Machine-learning estimates, not calculations

Q: What does estimated HSE06 give for As on Hf's site next to N on O's site in monoclinic HfO2 (space group P21/c) (remark: shallow levels aren't counted)?
A: The trap level Et − Ev (+4/0) is 1.57 eV.

Q: What does estimated HSE06 give for Pd_C–Ti_Si in 4H-SiC (space group P6_3mc) (remark: shallow levels aren't counted)?
A: The trap level Et − Ev (+2/+1) is 0.46 eV.

Q: What does ML-predicted HSE06 give for B_Al–Hf_Al in sapphire (Al2O3) (remark: shallow levels aren't counted)?
A: The trap level Et − Ev (+2/+1) is 0.48 eV.

Task: estimate the ML-HSE06 result for C_Ga–F_O in β-Ga2O3 (space group C2/m) (remark: shallow levels aren't counted).
Answer: trap level Et − Ev (+2/0) 3.95 eV